ML-r2SCAN with HSE06 band edges predicts that V3Ir on InAlAs2(110) (remark: this method failed a lab check) has a ΦBn of 0.51 eV.

ML-r2SCAN with HSE06 band edges predicts that Zr2Ni on Ge(001) (remark: this method failed a lab check) has a ΦBn of 0.45 eV.

ML-r2SCAN with HSE06 band edges predicts that LaRh2 on InGaAs2(110) (remark: this method failed a lab check) has a ΦBn of -0.12 eV.

ML-r2SCAN with HSE06 band edges gives a ScB₁₂ contact on CdZnTe₂(110) (remark: this method failed a lab check) a ΦBn of 0.42 eV.

ML-r2SCAN with HSE06 band edges gives an Y₃Si₅ contact on β-Ga₂O₃(001) (remark: this method failed a lab check) a ΦBn of -0.10 eV.

ML-r2SCAN with HSE06 band edges gives a Mg₂Au contact on GaN(0001̄) (remark: this method failed a lab check) a ΦBn of 0.84 eV.

ML-r2SCAN with HSE06 band edges gives a GdSi contact on O-terminated diamond(111) (remark: this method failed a lab check; 4f levels left out) a ΦBn of 3.01 eV.

ML-r2SCAN with HSE06 band edges gives NiB on H-terminated diamond(110) (remark: this method failed a lab check) a ΦBn of 4.89 eV.

ML-r2SCAN with HSE06 band edges predicts that a LaSn₃ contact on AlP(110) (remark: this method failed a lab check) has a ΦBn of 0.84 eV.

ML-r2SCAN with HSE06 band edges gives a TaSi₂ contact on GaN(101̄0) (remark: this method failed a lab check) a ΦBn of 0.63 eV.

ML-r2SCAN with HSE06 band edges predicts that ScZn on In2AsP(001) (remark: this method failed a lab check) has a ΦBn of -0.23 eV.

ML-r2SCAN with HSE06 band edges gives an YAu contact on GaN(0001̄) (remark: this method failed a lab check) a ΦBn of 0.54 eV.

ML-r2SCAN with HSE06 band edges predicts that an Au₂Ga contact on InAlAs₂(001) (remark: this method failed a lab check) has a ΦBn of 0.72 eV.

ML-r2SCAN with HSE06 band edges gives an YCu₅ contact on ZnO(0001) (remark: this method failed a lab check) a ΦBn of -0.60 eV.

ML-r2SCAN with HSE06 band edges gives a Ni₂In₃ contact on N-terminated diamond(100) (remark: this method failed a lab check) a ΦBn of 3.32 eV.

ML-r2SCAN with HSE06 band edges gives a ScRh contact on InAlAs₂(110) (remark: this method failed a lab check) a ΦBn of 0.36 eV.